# Machine-learning estimates for real and hypothetical materials

ML-r²SCAN run on K3VSe4 in Pnma, temperature: 300 finished: isotopically pure average lattice thermal conductivity at 300 K (r2SCAN, BTE) = 0.3 W m-1 K-1
ML-r2SCAN+rVV10 run on Rb2AgPS4 in P-1, (010) surface, from the bulk band edges finished: E_vac − E_VBM = 4.3 eV
ML-HSE06 + spin-orbit coupling run on junction between silicon and Si1−xGex (x = 0.03125) grown on Si0.65625Ge0.34375(001) (remark: this method failed a lab check) finished: ΔE_c (Si0.96875Ge0.03125 relative to Si) = 0.0 eV
ML-r2SCAN+rVV10 run on amorphous Ge52Ni36S12 (remark: a learned potential made the glass) finished: modulus of elasticity in tension = 78 GPa
an ML model of the study of adsorption in HSE06 (starting from r2SCAN's structures) run on Gd3SbSe2 in #71, (010) slab finished: HSE06 adsorption energy of O = -0.9 eV
ML-r2SCAN+rVV10 with HSE06 band edges run on platinum(111)/zinc metatitanate (0001) finished: electron Schottky barrier = 2.9 eV
ML-r2SCAN on a learned potential's paths run on HfZnGe in #139, zinc vacancy diffusion, path: the easiest finished: migration barrier E_m = 0.5 eV
ML-r2SCAN+rVV10 run on BaSr2Se3O12 in #119, (001) slab finished: surface energy σ = 0.6 J m-2
an ML model of the study of a defect (r2SCAN, against HSE06's band edges) run on half-Heusler LiMgAs, interstitial hydrogen atom (remark: further charges may be stable) finished: E_form (mid-gap Fermi level, growth conditions favoring the defect) = 1.9 eV
ML-r²SCAN run on Co3Ga/a-Al2O3 interface, with 4.5 interfacial O atoms per nm² (remark: a learned potential made the glass) finished: unrelaxed W_sep = 2.0 J m-2
ML-r2SCAN+rVV10 run on aluminum(001)/Mo-terminated molybdenum diboride (0001) (remark: this method failed a lab check) finished: separation work = 4.2 J m-2
ML-r²SCAN run on Ag3BrF3 in #12 finished: E_f = -1.0 eV atom⁻¹